Machine-learning estimates for materials that may not exist.

(011)-oriented orthorhombic CaSiO$_{3}$ surface in #19, from the bulk band edges by ML-r²SCAN -> IP 6.54 eV